Within ML-r²SCAN+rVV10, monoclinic AgGe$_{2}$SbSe$_{6}$ [C2/c, no. 15] (calculated at 300 K) is found to have a coherence contribution to lattice thermal conductivity in percent of 40.
Within ML-r²SCAN, monoclinic Br$_{5}$CsLiY [P2$_{1}$/c, no. 14] (calculated at 300 K) is found to have a coherence contribution to lattice thermal conductivity in percent of 38.
monoclinic B$_{15}$BrCa$_{16}$Cu$_{8}$I$_{2}$N$_{30}$ [C2/m, no. 12] (calculated at 300 K) was studied in ML-r²SCAN, where its coherence contribution to lattice thermal conductivity in percent equals 23.
triclinic BaMgPSbZn [P-1, no. 2] (calculated at 300 K) was studied in ML-r²SCAN+rVV10, where its coherence contribution to lattice thermal conductivity in percent equals 6.
Within ML-r²SCAN, monoclinic Dy$_{3}$F$_{5}$O$_{2}$ [Cm, no. 8] (calculated at 300 K) is found to have a coherence contribution to lattice thermal conductivity in percent of 21.
Within ML-r²SCAN+rVV10, rhombohedral Br$_{2}$Mg [R-3m, no. 166] (calculated at 300 K) is found to have a coherence contribution to lattice thermal conductivity in percent of 2.
rhombohedral CoO$_{3}$Si [R-3, no. 148] (calculated at 300 K) was studied in ML-r²SCAN+rVV10, where its coherence contribution to lattice thermal conductivity in percent equals 2.
Within ML-r²SCAN+U, Al2Ga2Bi2O9 [P-1] (at 300 K) is found to have a coherence contribution to lattice thermal conductivity in percent of 9.
Within ML-r²SCAN, tetragonal LaO$_{11}$Sc$_{2}$Sr$_{4}$Ta [P-42$_{1}$m, no. 113] (calculated at 300 K) is found to have a coherence contribution to lattice thermal conductivity in percent of 33.
Within ML-r²SCAN, monoclinic Ba$_{2}$F$_{4}$O$_{3}$W [Cc, no. 9] (calculated at 300 K) is found to have a coherence contribution to lattice thermal conductivity in percent of 26.
monoclinic Ba$_{3}$Na$_{2}$O$_{10}$Si$_{3}$ [C2/c, no. 15] (calculated at 300 K) was studied in ML-r²SCAN, where its coherence contribution to lattice thermal conductivity in percent equals 31.
monoclinic MnO$_{6}$SrTi$_{2}$ [C2/c, no. 15] (calculated at 300 K) was studied in ML-r²SCAN+U, where its coherence contribution to lattice thermal conductivity in percent equals 15.
rhombohedral Fe$_{2}$LiO$_{8}$Rh$_{3}$ [R-3m, no. 166] (calculated at 300 K) was studied in ML-r²SCAN, where its coherence contribution to lattice thermal conductivity in percent equals 1.
orthorhombic Ga$_{2}$S$_{5}$ [Cmc2$_{1}$, no. 36] (calculated at 300 K) was studied in ML-r²SCAN+rVV10, where its coherence contribution to lattice thermal conductivity in percent equals 2.
Within ML-r²SCAN, trigonal CaCd$_{3}$Nb$_{2}$O$_{9}$ [P-3m1, no. 164] (calculated at 300 K) is found to have a coherence contribution to lattice thermal conductivity in percent of 35.
Within ML-r²SCAN, Zn7Si3Ag6O16 [P1] (at 300 K) is found to have a coherence contribution to lattice thermal conductivity in percent of 39.